Learned estimates of DFT results for real and hypothetical materials (not calculations):

compound	symmetry	case	method	remark	result
hexagonal Ag8 Ge3 Mg12 Sr9 Y3 Zn1	P-62m, No. 189	-	ML-r²SCAN	-	ωp 2.6 eV
rhombohedral Ba2 I2 Pd1	R-3m, No. 166	(0001) facet	ML-r2SCAN+rVV10	-	specific surface energy 0.1 J m⁻²
zinc-blende ZnTe(110)/hexagonal ZnO(10-10) interface	-	-	ML-r2SCAN+rVV10 with HSE06 band edges	-	band offset VBM(ZnTe) − VBM(ZnO) 1.9 eV
cubic Al1 Fe2 O4	Fd-3m, No. 227	(211) facet	ML-r²SCAN	-	workfunction 4.8 eV
orthorhombic Cd1 Cu2 S2 Se2 Sn1	Fmm2, No. 42	N on the Se site (N_Se)	ML-r2SCAN with HSE06 band edges	further charges may be stable	charge-state transition level (0/-1) referenced to the VBM 0.1 eV
orthorhombic Ga1 I1 Te1	Pnma, No. 62	N on the Te site (N_Te)	an ML model of the study of a defect (r2SCAN+rVV10, against HSE06's band edges, with one trapped carrier's self-interaction removed)	further charges may be stable	defect formation energy for a midgap Fermi level, minimized over the allowed atomic chemical potentials 1.9 eV
amorphous Si0.65Zr0.22Lu0.13Ox	-	-	ML-r2SCAN+rVV10	a learned potential made the glass	Young's modulus 76 GPa
orthorhombic Ra1 Sm2 Te4	Pnma, No. 62	-	ML-HSE	4f levels left out	predicted electronic band gap 1.4 eV
monoclinic ordered Cd0.5Zn0.5Te	Cm, No. 8	Ag on the Cd site (Ag_Cd)	ML-r2SCAN+rVV10 with HSE06 band edges	further charges may be stable	charge-state transition level (0/-1) referenced to the VBM 0.1 eV
amorphous Al0.58Si0.26Na0.16Ox	-	-	ML-r2SCAN+rVV10	a learned potential made the glass	ρ 2.7 g/cm^3
1L-WSe2/Ni(111) interface	-	-	ML-r2SCAN+rVV10	-	unrelaxed work of adhesion 1.1 J m⁻²
tetragonal N2 Sr1 Ti1	P4/nmm, No. 129	(101) facet	ML-r2SCAN+rVV10	-	specific surface energy 1.4 J m⁻²
tetragonal Cs2 Pd4 S17 U6	P4/mnc, No. 128	-	ML-r²SCAN	-	orientation-averaged linear expansion coefficient α(300 K) 11 10⁻⁶/K
tetragonal Mg1 Si1 Sr1	P4/nmm, No. 129	neutral Sr vacancy (V_Sr), Sr-rich limit	ML-r²SCAN	-	formation enthalpy 2.6 eV
orthorhombic La3 S6 Sc1	Pnnm, No. 58	-	ML-r²SCAN	-	predicted electronic band gap 1.0 eV
amorphous TiYSiOx (Ti:Y:Si = 78:17:5)	-	-	ML-r²SCAN	a learned potential made the glass	predicted electronic gap counting tail states 2.9 eV